Values estimated by a neural network for possibly hypothetical materials:

Calculations on As1 B1 Ca2 Mg2 O12 Si2 (I4_1/acd) with ML-DFT-r2SCAN yield a shear modulus of elasticity of 79 GPa.